Estimated by a model fitted to DFT

At the surrogate r2SCAN level, F migration by the interstitial mechanism in Nb in Im-3m (bcc) shows a migration barrier of 0.57 eV.